Properties predicted by machine learning (not calculations)

We ran ML-r²SCAN+rVV10 on orthorhombic RbMgAuS2 (Cmme) and found that its hole mass is 0.71 m_e.
When monoclinic DyNbO4 (C2/c) is calculated with ML-r²SCAN, the hole mass is 2.14 m_e.
When orthorhombic Cs2NiHfS4 (Fddd) is calculated with ML-r²SCAN+rVV10, the hole mass is 4.6 m_e.
We ran ML-r²SCAN+U on SrGa4O8 (P-1) and found that its hole mass is 6.3 m_e.
When Nd3Si3O10F (P21/c) is calculated with ML-r²SCAN, the hole mass is 7.8 m_e.
When triclinic B3TaO7 (P-1) is calculated with ML-r²SCAN, the hole mass is 3.4 m_e.
We ran ML-r²SCAN on monoclinic NaZn5Si3AsO14 (P21/c) and found that its hole mass is 6.9 m_e.
When monoclinic Ag3InTe3 (C2/m) is calculated with ML-r²SCAN+rVV10, the hole mass is 0.45 m_e.
We ran ML-r²SCAN on orthorhombic ordered SiSe0.5S0.5 (Pmc21) and found that its hole mass is 0.45 m_e.
We ran ML-HSE06 with spin-orbit coupling where it matters, averaged at 300 K, over all directions on tetragonal Ga2AlP3 (I-4m2) and found that its mean hole mass in HSE06 is 0.53 mₑ.
When orthorhombic Sr3Ti2O7 (Cmcm) is calculated with ML-r²SCAN, the hole mass is 2.96 m_e.
When Ag3SbSe3 (P1) is calculated with ML-r²SCAN, the hole mass is 0.72 m_e.
We ran ML-r²SCAN on rhombohedral AcWN3 (R3c) and found that its hole mass is 1.11 m_e.
When Ca2RuO5 (P-1) is calculated with ML-r²SCAN, the hole mass is 9.4 m_e.
We ran ML-r²SCAN on triclinic Fr2Li2AlAgO4 (P-1) and found that its hole mass is 4.4 m_e.
We ran ML-r²SCAN on tetragonal Cs4Hg3F10 (I4/mmm) and found that its hole mass is 1.35 m_e.